Calculated results with some random noise added

crystal & symmetry & system & method & remark & result \\
\hline
hexagonal La2O3 & - & H atom at an interstitial site beside a Si_La substitution & approximate HSE06 & - & E_B (neutral) 3.53 eV \\
β-Ga2O3 & - & first-neighbour pair formed by Al on the Ga sublattice and one O atom in an interstitial position & approximate HSE06 & - & binding energy (positive if they attract) (Al_Ga(0) + O_i(+1) → Al_Ga–O_i(+1)) -0.05 eV \\
4H-SiC & - & Be_Si-Ga_Si pair & approximate HSE06 & - & binding energy (positive if they attract) (Be_Si(-2) + Ga_Si(-1) → Be_Si–Ga_Si(-3)) -1.09 eV \\
2H-MoS2 & - & hydrogen interstitial next to an extra, interstitial hydrogen atom & approximate HSE06 & - & binding energy in the neutral charge state 1.88 eV \\
ZrSiO4 & I41/amd & nearest-neighbor pair of the Si vacancy and substitutional F on the O sublattice & approximate HSE06 & F_O–v_Si can rearrange into a lower defect; v_Si(0) can rearrange into a lower defect; the host may rearrange around v_Si(0); v_Si can rearrange into a lower defect & binding energy for all-neutral constituents 6.21 eV \\
β-Si3N4 & - & Mg_Si substitutional defect and Al on the Si sublattice on neighbouring sites & approximate HSE06 & - & fixed-charge binding energy (q = 0) 0.41 eV \\
rhombohedral LaAlO3 & R-3c & Ca_La-V_La complex & approximate HSE06 & the host may rearrange around Ca_La–v_La(0) & binding energy for all-neutral constituents 1.09 eV \\
baddeleyite-type HfO2 & - & 1NN complex of Li at an interstitial site with Al occupying one Hf site & approximate HSE06 & some electrons of Al_Hf–Li_i(-1) may be the host's own; some electrons of Li_i(-1) may be the host's own & binding energy with the Fermi level at the conduction band's bottom 0.21 eV \\
rutile SnO2 & - & N substituting for O paired with Zn in place of one Sn atom & approximate HSE06 & N_O(+4) may not be converged; the host may rearrange around N_O(+4) & binding energy of the complex formed via N_O(+4) + Zn_Sn(-1) → N_O–Zn_Sn(+3) 6.31 eV \\
InGaZnO4 & P2/m & Zn at a site normally held by Ga in the first coordination shell of Sn on the In sublattice, an ordered alloy & approximate HSE06 & - & neutral complex dissociation energy 2.76 eV \\
c-Si & - & interstitial N atom directly beside a single N atom replacing Si & approximate HSE06 & - & binding energy with the Fermi level at the conduction band's bottom 1.78 eV \\
α-quartz SiO2 & P3221 & gallium atom occupying a silicon site paired with substitutional tin on the silicon sublattice & approximate HSE06 & - & pair binding energy at total charge 0 0.12 eV \\
Hf0.5Zr0.5O2 in hafnia's polar orthorhombic form, with Hf and Zr in alternate (001) planes & - & Al in place of one Hf atom paired with F substituting for O & approximate HSE06 & - & reaction energy gain for Al_Hf(-1) + F_O(+1) → Al_Hf–F_O(0) 0.68 eV \\
wurtzite AlN & - & Li at a site normally held by Al paired with a single Ge atom replacing Al at nearest-neighbour distance & approximate HSE06 & - & pair binding energy (Ge_Al(+1) + Li_Al(0) → Ge_Al–Li_Al(+1)) 0.36 eV \\
baddeleyite (ZrO2) & - & interstitial F next to a H_i interstitial & approximate HSE06 & F_i–H_i can rearrange into a lower defect; the host may rearrange around F_i(0); F_i can rearrange into a lower defect & E_B (neutral) 4.96 eV \\
wurtzite ZnO & - & H_i defect as a nearest neighbour of one H atom in an interstitial position & approximate HSE06 & - & neutral-state association energy -0.15 eV \\
wurtzite GaN & P63mc & Ga vacancy beside Sc in place of one Ga atom & approximate HSE06 & Sc_Ga–v_Ga can rearrange into a lower defect & neutral binding energy -0.3 eV \\
fluorite CaF2 & - & nearest-neighbour configuration of a single Y atom replacing Ca and Y occupying one Ca site & approximate HSE06 & the host may rearrange around Y_Ca–Y_Ca(0); the host may rearrange around Y_Ca(-1) & binding energy associated with Y_Ca(-1) + Y_Ca(+1) → Y_Ca–Y_Ca(0) 0.91 eV \\
germanium & - & complex of Al in place of one Ge atom and Ga on the Ge site & approximate HSE06 & Al_Ge–Ga_Ge(-1) may not be converged & binding energy (positive if they attract) (Al_Ge(-1) + Ga_Ge(-1) + h⁺ → Al_Ge–Ga_Ge(-1)) -0.45 eV \\
argutite (GeO2) & - & substitutional fluorine on the oxygen sublattice next to silicon substituting for germanium & approximate HSE06 & - & binding energy of the neutral pair 0.63 eV \\
hafnon, HfSiO4 & - & Al occupying one Si site and a single P atom replacing Si side by side & approximate HSE06 & - & binding energy (positive if they attract) (Al_Si(0) + P_Si(+1) → Al_Si–P_Si(+1)) 0.19 eV \\
SiGe, ordered as zinc blende (the real alloy is random) & - & P_Ge-P_Ge complex & approximate HSE06 & P_Ge–P_Ge can rearrange into a lower defect & binding energy evaluated at mid-gap -0.41 eV \\
anatase TiO2 & I41/amd & F_O substitutional defect directly beside Al at a site normally held by Ti & approximate HSE06 & - & pair binding energy at total charge 0 -0.08 eV \\
bixbyite In2O3 & - & nearest-neighbor pair of Mo on the In site and Al at an In site & approximate HSE06 & - & energy released by the reaction Al_In(0) + Mo_In(+3) → Al_In–Mo_In(+3) 0.29 eV \\